{"compound": "monoclinic Be2Ge2As3P", "space_group": "C2", "system": "Be-site Zn", "method": "ML-r2SCAN with HSE06 band edges", "remark": "further charges may be stable", "(0/+1) thermodynamic transition level above the valence band edge [eV]": 0.0}
{"compound": "PtZn/β-Ga2O3(001) Schottky junction", "method": "ML-r2SCAN with HSE06 band edges", "remark": "this method failed a lab check", "φ_Bn [eV]": 1.0}
{"compound": "melt-quenched amorphous SiO2–SnO2 (74 mol% SiO2, 26 mol% SnO2)", "method": "ML-DFT-r2SCAN", "remark": "a learned potential made the glass", "total dielectric constant (electronic + ionic)": 5.5}
{"compound": "trigonal SiO2(10-10) with a hexagonal Si3N4(11-20) overlayer", "method": "ML-r2SCAN+rVV10", "remark": "this method failed a lab check", "ideal work of separation [J/m2]": 3.8}
{"compound": "orthorhombic K2AsH", "space_group": "Cmcm", "method": "ML-DFT-r2SCAN", "formation enthalpy [eV/atom]": -0.5}
{"compound": "Ca4SnHf3", "space_group": "I4/mmm", "system": "(116) surface", "method": "an ML model of the study of adsorption in HSE06 (starting from r2SCAN+rVV10's structures)", "CO adsorption energy (HSE06) [eV]": -2.7}
{"compound": "PbSnO3/La0.5Y0.5ScO3 heterojunction (substrate: SrTiO3(001))", "method": "an ML model of a dielectric-dependent hybrid + spin-orbit coupling", "remark": "this method failed a lab check", "barrier height for electrons going from PbSnO3 to La0.5Y0.5ScO3 [eV]": 2.7}
{"compound": "cubic ZrMg", "space_group": "Pm-3m", "method": "ML-DFT-PBEsol", "resistivity ρ at 300 K [μΩ-cm]": 31}
{"compound": "melt-quenched amorphous (SiO2)0.726(Al2O3)0.191(B2O3)0.083", "method": "ML-r2SCAN+rVV10", "remark": "a learned potential made the glass", "Young's modulus [GPa]": 70}
{"compound": "GeNb2O7", "space_group": "Cm", "system": "(11-2) surface, from the bulk band edges", "method": "ML-DFT-r2SCAN", "ionization energy [eV]": 7.9}
{"compound": "orthorhombic TaB3S6", "space_group": "Pca2_1", "system": "vacancy on the B sublattice", "method": "ML-r2SCAN+rVV10 with HSE06 band edges", "remark": "further charges may be stable", "(-1/0) thermodynamic transition level above the valence band edge [eV]": 0.6}
{"compound": "monoclinic Nb6NiRu5", "space_group": "C2/m", "method": "ML-DFT-r2SCAN", "formation enthalpy [eV/atom]": -0.2}
{"compound": "CuTe(001) contact to NaCl(100)", "method": "ML-r2SCAN+rVV10 with HSE06 band edges", "remark": "this method failed a lab check", "φ_Bn [eV]": 3.8}
{"compound": "cubic TmY3Se3S3", "space_group": "I2_13", "system": "300 K", "method": "ML-DFT-r2SCAN", "lattice thermal conductivity κ_l in the absence of isotopic disorder [W m-1 K-1]": 2.3}
{"compound": "monoclinic Hf6Se5(10-1) slab", "space_group": "C2/m", "method": "an ML model of the study of adsorption in HSE06+D4 (starting from r2SCAN's structures)", "CO adsorption energy (HSE06+D4) [eV]": -2.2}
{"compound": "Be8Zn2Cd2TeSeS10", "space_group": "Cm", "system": "carriers: electrons", "method": "ML-HSE06 with spin-orbit coupling where it matters, over all directions", "average electron effective mass [m_0]": 0.4}
{"compound": "tetragonal CaCd2ZnS4", "space_group": "I-4", "method": "ML-r2SCAN+rVV10", "r2SCAN-BTE orientationally averaged lattice thermal conductivity at 300 K in the isotopically pure limit [W m-1 K-1]": 3}
{"compound": "cubic ScHfRhIr", "space_group": "F-43m", "method": "ML-DFT-r2SCAN", "formation enthalpy [eV/atom]": -1.0}
{"compound": "monoclinic Tb3Ga2Pd4(001) slab", "space_group": "C2/m", "method": "ML-DFT-r2SCAN", "work function [eV]": 3.6}
{"compound": "NbSe2 contact to ML SnSe2", "method": "ML-r2SCAN+rVV10 with HSE06 band edges", "remark": "this method failed a lab check", "φ_Bn [eV]": 0.6}
{"compound": "Pnma YF3(010) on Fm-3m KCl(100), fit 3", "method": "ML-r2SCAN+rVV10", "remark": "this method failed a lab check", "ideal work of separation [J/m2]": 0.3}
{"compound": "melt-quenched amorphous Ta62B23N15 (at.%)", "method": "ML-DFT-r2SCAN", "remark": "a learned potential made the glass; the modulus is about 15% above a fully relaxed glass's", "Young's modulus [GPa]": 252}
{"compound": "monoclinic NaRhSi2O6", "space_group": "C2/c", "method": "ML-DFT-r2SCAN", "shear modulus [GPa]": 75}
{"compound": "β-Al0.75In0.5Ga0.75O3/β-(In0.125Ga0.875)2O3 heterojunction (substrate: β-Al1.25Ga0.75O3(001))", "method": "an ML model of a dielectric-dependent hybrid + spin-orbit coupling", "remark": "this method failed a lab check", "barrier height for electrons going from β-Al0.75In0.5Ga0.75O3 to β-In0.25Ga1.75O3 [eV]": -0.2}
{"compound": "BiSc7Se12", "space_group": "C2/m", "system": "Bi vacancy, in the growth that favours it most", "method": "ML-r2SCAN with HSE06 band edges", "remark": "further charges may be stable", "ΔH_f (E_F = E_VBM + E_g/2) [eV]": 0.4}
{"compound": "rhombohedral Gd6ReO12", "space_group": "R-3", "method": "ML-DFT-HSE06", "estimated VBM–CBM gap [eV]": 1.6}
{"compound": "TiVW4", "space_group": "C2/m", "system": "(100) surface", "method": "ML-DFT-r2SCAN", "work function [eV]": 4.0}
{"compound": "triclinic MoSbS4", "space_group": "P1", "method": "ML-r2SCAN+rVV10", "remark": "without LO-TO splitting", "highest optical phonon frequency at Γ [1/cm]": 423}
{"compound": "melt-quenched amorphous As18Te49Se33 (at.%)", "method": "ML-r2SCAN+rVV10", "remark": "a learned potential made the glass", "mass density (ρ) [g/cc]": 5.2}
{"compound": "cubic Cs2Pb2Se3(310) slab", "space_group": "I2_13", "method": "ML-DFT-r2SCAN", "surface energy σ [J/m2]": 0.2}
{"compound": "a-Ag45In27Ge28 (at.%)", "method": "ML-r2SCAN+rVV10", "remark": "a learned potential made the glass", "formation energy per atom [eV/atom]": 0.1}
{"compound": "monoclinic RbYHf2O6", "space_group": "C2/m", "method": "ML-r2SCANh", "static dielectric constant": 11}